crystal, space group, method, imaginary part of the interband dielectric function at 0.75 eV
SiBiGe, "P4/mmm, #123", ML-r2SCAN+rVV10, 28.6